Estimated by a model fitted to DFT

[estimated r²SCAN+rVV10] orthorhombic CoGe2(110) grown on tetragonal CuAu(110): work of separation = 2.6 J/m²
[estimated r²SCAN+rVV10] orthorhombic ScGe(010) grown on cubic TbHg(110): work of separation = 1.88 J/m²
[estimated r²SCAN+rVV10] P63mc Ru7B3(10-10) on P63/mmc BaAgP(0001) (remark: this method failed a lab check: work of separation): work of separation = 2.13 J/m²
[estimated r²SCAN+rVV10] Fm-3m HoTe(100) on Fm-3m Ag(111): work of separation = 1.34 J/m²
[estimated r²SCAN+rVV10] Pm-3m PrCd(110) on I-4 ZnIn2Se4(100) (remark: this method failed a lab check: work of separation): work of separation = 1.63 J/m²
[estimated r²SCAN+rVV10] Fd-3m LuRh2(110) on Fm-3m Pd(100): work of separation = 4.08 J/m²
[estimated r²SCAN+rVV10] fcc Au(110) grown on L21 Co2MnGe(110): work of separation = 2.89 J/m²
[estimated r²SCAN+rVV10] Ce(001) in contact with spinel-structured ZnGa2O4(001) (remark: this method failed a lab check: a work of adhesion's change between two substrates): work of separation = 2.18 J/m²
[estimated r²SCAN+rVV10] rhombohedral LaCuO3(01-12) grown on orthorhombic ZrGeTe4(010) (remark: this method failed a lab check: work of separation): work of separation = 0.95 J/m²
[estimated r²SCAN+rVV10] face-centered cubic Ag(100) grown on cubic LaMg(100): work of separation = 1.97 J/m²
[estimated r²SCAN+rVV10] body-centered tetragonal In(001) grown on trigonal Ho2O2Se(0001) (remark: this method failed a lab check: work of separation): work of separation = 0.64 J/m²
[estimated r²SCAN+rVV10] orthorhombic V2C(010) grown on tetragonal Co2B(101): work of separation = 4.97 J/m²
[estimated r²SCAN+rVV10] fcc Pb(100) grown on rhombohedral LiPb(10-11): work of separation = 1.06 J/m²
[estimated r²SCAN+rVV10] Sn(100) on Ta2C(0001) (anti-CdI2 structure) (remark: this method has passed no lab check, and failed one on pairs that react): work of separation = 3.23 J/m²
[estimated r²SCAN+rVV10] tetragonal TlSe(100) grown on hexagonal SrIn2P2(0001): work of separation = 1.24 J/m²
[estimated r²SCAN+rVV10] WC-type MoP(0001) grown on cubic TiRu(110): work of separation = 5.04 J/m²